Neural-network predictions for real and hypothetical materials (not calculations):

ML-r2SCAN with HSE06's shift predicts that amorphous Fe47B29In24 oxide (remark: a learned potential made the glass; this method failed a lab check) has an estimated optical band gap (Tauc) of 3.85 eV.